# Approximate values from a learned model

Calculations on amorphous 51SiO<sub>2</sub>·42MgO·7TiO<sub>2</sub> with ML-r2SCAN (remark: a learned potential made the glass) yield a predicted gap with tail states of 3.28 eV.

Calculations on amorphous Si82Al10Ti8 oxide with ML-HSE06 (remark: a learned potential made the glass) yield a predicted gap with tail states of 4.92 eV.

Calculations on amorphous 50.4Ga<sub>2</sub>O<sub>3</sub>·20.5Al<sub>2</sub>O<sub>3</sub>·29.1MgO with ML-r2SCAN (remark: a learned potential made the glass) yield a predicted gap with tail states of 3.33 eV.

Calculations on a-Si<sub>0.8</sub>Ti<sub>0.2</sub>O<sub>1.217</sub>N<sub>0.522</sub> with ML-r2SCAN (remark: a learned potential made the glass) yield a predicted gap with tail states of 1.99 eV.

With ML-r2SCAN, we obtain for amorphous S61La30Ti9 oxide (remark: a learned potential made the glass) a predicted gap with tail states of 3.20 eV.

With ML-r2SCAN, we obtain for a-Y<sub>0.67</sub>Si<sub>0.33</sub>O<sub>1.013</sub>N<sub>0.434</sub> (remark: a learned potential made the glass) a predicted gap with tail states of 3.24 eV.

With ML-HSE06, we obtain for a-Ge<sub>7</sub>As<sub>12</sub>Sb<sub>15</sub>S<sub>66</sub> (remark: a learned potential made the glass) a predicted gap without tail states of 2.43 eV.

Calculations on amorphous Mg82Sc18 oxynitride with 22% N with ML-r2SCAN (remark: a learned potential made the glass) yield a predicted gap with tail states of 2.43 eV.

With ML-r2SCAN+D3, we obtain for a-Ge<sub>45</sub>As<sub>13</sub>Sb<sub>8</sub>Te<sub>34</sub> (remark: a learned potential made the glass) a predicted gap without tail states of 1.02 eV.

Calculations on amorphous Si57La32Ta11 oxide with ML-HSE06 (remark: a learned potential made the glass) yield a predicted gap with tail states of 5.57 eV.

Calculations on a-Ge<sub>7</sub>As<sub>49</sub>Sb<sub>8</sub>S<sub>36</sub> with ML-r2SCAN+D3 (remark: a learned potential made the glass) yield a predicted gap without tail states of 1.59 eV.

With ML-HSE06, we obtain for amorphous 83SiO<sub>2</sub>·11.1Y<sub>2</sub>O<sub>3</sub>·5.8La<sub>2</sub>O<sub>3</sub> (remark: a learned potential made the glass) a predicted gap with tail states of 5.85 eV.